Estimated by a model fitted to DFT

Task: estimate the ML-predicted HSE result for La on the Ga site adjacent to Sc on the Zn site in monoclinic InGaZnO4 (P2/m) (chemically ordered alloy) (remark: shallow levels aren't counted).
Answer: transition level above valence band (+2/+1) 0.07 eV